Estimated by a model fitted to DFT

- 4H-carborundum, pair made of Mg substituting for Si and Fe substituting for Si: estimated HSE06 pair binding energy for Fe_Si^{1-} + Mg_Si^{2-} → (Fe_Si-Mg_Si)^{3-} (positive means attraction) -0.84 eV